Machine-learning estimates, not calculations

formula; functional; remark; result
HfO2(001) (P4_2/nmc) with a MgSiN2(010) (Pna2_1) overlayer; estimated r2SCAN+rVV10; -; work of separation per unit area 3 J/m^2
Fd-3m SrPd2(111) on P212121 BaSiO3(001); estimated r2SCAN+rVV10; this method failed a lab check: work of separation; work of separation per unit area 0.87 J/m^2
Na(110) (Im-3m) with a Co2MnAl(110) (Fm-3m) overlayer; estimated r2SCAN+rVV10; -; work of separation per unit area 1.34 J/m^2
Pd(001)/NiGe(210) (MnP structure) interface; estimated r2SCAN+rVV10; this method has passed no lab check, and failed one on pairs that react; interface separation energy 3.45 J/m^2
Ni(100) (Fm-3m) with a Co(111) (Fm-3m) overlayer; estimated r2SCAN+rVV10; -; work of separation per unit area 4.37 J/m^2
CaZnF4(112) (I4_1/a) with a Cs2HgO2(101) (I4/mmm) overlayer; estimated r2SCAN+rVV10; -; work of separation per unit area 0.44 J/m^2
I4/mmm Sr4As2O(001) on Pnma BaBr2(100); estimated r2SCAN+rVV10; -; work of separation per unit area 0.46 J/m^2
Pm-3m SrTl(110) on C2/m TaAs2(20-1); estimated r2SCAN+rVV10; -; work of separation per unit area 1.84 J/m^2
Ti3Se4(11-20) (P6_3/m) with a Ni(111) (Fm-3m) overlayer; estimated r2SCAN+rVV10; -; work of separation per unit area 1.83 J/m^2
Fm-3m Pt(110) on Fm-3m K2PdCl6(111); estimated r2SCAN+rVV10; this method failed a lab check: work of separation; work of separation per unit area 1.32 J/m^2
GaSe(0001) (P-6m2) with a ThRh3(111) (Pm-3m) overlayer; estimated r2SCAN+rVV10; this method failed a lab check: work of separation; work of separation per unit area 1.12 J/m^2
P63/mmc Hf(10-11) on Pm-3m Fe4N(110); estimated r2SCAN+rVV10; -; work of separation per unit area 3.99 J/m^2
YPtSb(100) (F-43m) with a Co2FeAl(100) (Fm-3m) overlayer; estimated r2SCAN+rVV10; this method failed a lab check: work of separation; work of separation per unit area 2.52 J/m^2
Al(110) (Fm-3m) with a HfN(100) (Fm-3m) overlayer; estimated r2SCAN+rVV10; -; work of separation per unit area 1.73 J/m^2
Na(110) on Pd2Si(0001) (Fe2P structure); estimated r2SCAN+rVV10; this method has passed no lab check, and failed one on pairs that react; interface separation energy 1.49 J/m^2
I41md NbAs(001) on Fm-3m PbTe(100); estimated r2SCAN+rVV10; this method failed a lab check: work of separation; work of separation per unit area 2.29 J/m^2
NaBiO3(0001) (R-3) with a BaMoO3(111) (Pm-3m) overlayer; estimated r2SCAN+rVV10; this method failed a lab check: work of separation; work of separation per unit area 6.33 J/m^2
La2O3(0001) (P-3m1) with a Fe3Al2Si3(001) (P-1) overlayer; estimated r2SCAN+rVV10; -; work of separation per unit area 1.55 J/m^2
ZrC(100) (Fm-3m) with a TaAs2(20-1) (C2/m) overlayer; estimated r2SCAN+rVV10; -; work of separation per unit area 1.48 J/m^2
Na(100) (Im-3m) with a WB(001) (I4_1/amd) overlayer; estimated r2SCAN+rVV10; -; work of separation per unit area 1.38 J/m^2
I4/mcm Co2B(101) on Pnma Ru2Si(001); estimated r2SCAN+rVV10; -; work of separation per unit area 4.14 J/m^2
Co2MnSi(111) (Fm-3m) with a NbAs2(20-1) (C2/m) overlayer; estimated r2SCAN+rVV10; -; work of separation per unit area 3.14 J/m^2
BaSnO3(110) (Pm-3m) with a PtCoO2(01-12) (R-3m) overlayer; estimated r2SCAN+rVV10; this method failed a lab check: work of separation; work of separation per unit area 1.29 J/m^2
TiAl3(112) (I4/mmm) with a Nb3Sn(100) (Pm-3n) overlayer; estimated r2SCAN+rVV10; -; work of separation per unit area 3.38 J/m^2
TiS3(001) (P2_1/m) with a GeTe(11-20) (R3m) overlayer; estimated r2SCAN+rVV10; -; work of separation per unit area 0.35 J/m^2
Ti(0001) (P6_3/mmc) with a NbSb2(20-1) (C2/m) overlayer; estimated r2SCAN+rVV10; -; work of separation per unit area 3.03 J/m^2
P42/n Hf3Ge(110) on Pm-3m K3AuO(110); estimated r2SCAN+rVV10; this method failed a lab check: work of separation; work of separation per unit area 1.95 J/m^2
Fm-3m Cs2GeF6(110) on Fm-3m PbSe(110); estimated r2SCAN+rVV10; -; work of separation per unit area 0.34 J/m^2
LaAlO3(01-12) (R-3c) with an Y3TaO7(010) (C222_1) overlayer; estimated r2SCAN+rVV10; -; work of separation per unit area 1.98 J/m^2
Cd(10-11) (P6_3/mmc) with a ThGe(100) (Fm-3m) overlayer; estimated r2SCAN+rVV10; -; work of separation per unit area 1.53 J/m^2
I41md NbP(001) on Pmmn RuB2(001); estimated r2SCAN+rVV10; -; work of separation per unit area 4.17 J/m^2
SrP(10-10) (P-62m) with a PtTe(0001) (R-3m) overlayer; estimated r2SCAN+rVV10; this method failed a lab check: work of separation; work of separation per unit area 0.93 J/m^2